These calculated values have been blurred a little, so none is exact

alpha-Al2O3 (R-3c), substitutional Ge on the Al site as a nearest neighbour of C substituting for Al by approximate HSE06 -> binding energy (positive if they attract) (between neutral defects) 2.33 eV
o-HfO2 (Pca21), H at an interstitial site directly beside N at a site normally held by O by approximate HSE06 -> Fermi-level-dependent binding energy at mid-gap 1.2 eV